compound & space group & system & method & remark & result \\
\hline
MoSi2/GaP(001) interface & - & - & ML-r²SCAN & - & areal energy density of the interface 1.86 J m⁻² \\
Zr4CoPt & I422 & Pt and Co on each other's sites, charge: 0 & ML-r²SCAN & - & total energy change on exchanging the positions of two nearby atoms 0.22 eV \\
Ba2Pd5Sb & I4mm & (105) surface & ML-r²SCAN & - & surface energy 0.73 J m⁻² \\
ScHfCu2Ge2 & P3m1 & - & ML-r²SCAN & - & heat of formation -0.59 eV/atom \\
CsRbGa2GeWO9 & C2/c & temperature: 300 & ML-r2SCAN+rVV10 & - & isotopically pure average lattice thermal conductivity at 300 K (r2SCAN, BTE) 1.11 W m⁻¹ K⁻¹ \\
amorphous Ge54Si23B23 oxide & - & - & ML-r2SCAN+rVV10 & a learned potential made the glass & formation energy per atom -2.17 eV/atom \\
Ag2NbWO6 & Fm-3m & neutral V_Ag, Ag-rich limit & ML-r2SCAN+U & - & formation energy E_f -0.38 eV \\
C16H12CoSb8 & P-1 & - & ML-r2SCAN+rVV10 & - & mh* 2.14 m_e \\
YRh4Bi4 & C2 & neutral V_Rh, Rh-rich limit & ML-r²SCAN & - & formation energy E_f 0.35 eV \\
Ti2Cu5AlB2 & P4/mbm & - & ML-r²SCAN & - & heat of formation -0.30 eV/atom \\
ZnP2N4 & R-3 & Se on P's site & ML-HSE06 & further charges may be stable & trap level Et − Ev (0/+) 3.38 eV \\
Sb(0001)/Sn-terminated SrSnO3(010) & - & - & ML-r2SCAN+rVV10 with HSE06 band edges & - & n-SBH 1.05 eV \\
Pr8TeSe7Cl8 & P4/nmm & - & ML-r²SCAN & - & high-frequency dielectric constant ε∞ 6.34 \\
Li6Cl7O7F4 & Ama2 & - & ML-r²SCAN & - & heat of formation -1.27 eV/atom \\
Y2TiO5 & Pnma & - & ML-r²SCAN & - & high-frequency dielectric constant ε∞ 4.16 \\
Zr3TaCo2SnBi3Ir2 & I-42d & - & ML-r2SCAN+rVV10 & - & CBM effective mass 0.99 m_e \\
Ni5Rh5Pt2 & C2/m & - & ML-r²SCAN & - & ħω_p (r²SCAN) 4.68 eV \\
In0.125Ga0.875As0.1875Sb0.8125/CdS0.75Te0.25 heterojunction, pseudomorphic on Ge(110) & - & - & ML-HSE06+SOC & this method failed a lab check & valence band step from CdS0.75Te0.25 to In0.125Ga0.875As0.1875Sb0.8125 1.47 eV \\
Y6Ru5Zn & Immm & (100) surface plane & ML-r²SCAN & - & surface energy 1.56 J m⁻² \\
Sr5Nb2O9 & I4/mmm & - & ML-PBEsol & - & electrical resistivity at 300 K 33.1 uOhm cm \\
amorphous Se-Ge-As (33 at.% Ge and 5 at.% As, balance Se) & - & - & ML-r2SCAN with HSE06's shift & a learned potential made the glass; this method failed a lab check & estimated Tauc gap 1.44 eV \\
Hf3Pd4Al4 & Immm & neutral V_Hf, Hf-rich limit & ML-r²SCAN & - & formation energy E_f 2.86 eV \\
O in Ag at 900 K & - & - & ML-r²SCAN & - & GB segregation free energy -0.32 eV \\
SrGeTe2 & P4/nnc & - & ML-r²SCAN & - & shear modulus 20.4 GPa \\
Y3Bi2Se & P-3m1 & - & ML-r²SCAN & - & heat of formation -1.39 eV/atom \\
Cu3Au4 & I4/mmm & neutral V_Au, Au-rich limit & ML-r²SCAN & - & formation energy E_f 0.69 eV \\
BeGa2O4 & Fd-3m & - & ML-r2SCANh & - & static k value 11.0 \\
amorphous B88Fe12 oxide & - & - & ML-r2SCAN+rVV10 & a learned potential made the glass & formation energy per atom -2.52 eV/atom \\
Zr3GeO8 & I-42m & - & ML-r²SCAN & - & CBM effective mass 1.75 m_e \\
Ni3Ge(100) (Pm-3m) on RbLuS2(0001) (R-3m) & - & - & ML-r2SCAN+rVV10 with HSE06 band edges & this method failed a lab check & n-SBH 2.99 eV \\
InP/Hg0.4375Cd0.5625Se on InP(001) & - & - & ML-HSE06+SOC & this method failed a lab check & conduction band step from InP to Hg0.4375Cd0.5625Se -0.76 eV \\
amorphous silicon tungsten aluminum zinc oxide (Si0.4W0.35Al0.16Zn0.09O2.18) & - & - & ML-r2SCAN+rVV10 & a learned potential made the glass & density 3.92 g/cc \\